Machine-learning estimates for possibly hypothetical materials (not first-principles results).

crystal  space group  system  theory  remark  result
MgS0.1875Se0.8125/MgS0.625Te0.375 on GaSb(110)  -  -  ML-HSE06 + spin-orbit coupling  this method failed a lab check  hole barrier from the first layer into the second -0.85 eV
AlSb3Te6  R3m  (11-20) surface  ML-r2SCAN  -  adsorption energy of S by r2SCAN -0.37 eV
Ba8Zn18Ga6PdPt4Rh3  Fm-3m  -  ML-r2SCAN  -  bulk modulus 67 GPa
Y8LiSe4  I4/m  -  ML-r2SCAN  -  energy of formation -1.17 eV per atom
TiMnCo4Ge2  Amm2  -  ML-r2SCAN  -  shear modulus 92 GPa
amorphous Ge18Si8As5Te62Se7  -  -  ML-HSE06  a learned potential made the glass  predicted gap without tail states 1.41 eV
Ge12H11NO2S  P-1  -  ML-HSE06  -  predicted band gap 1.99 eV
InAt3Cl6  C2/c  -  ML-r2SCAN  -  energy of formation -0.73 eV per atom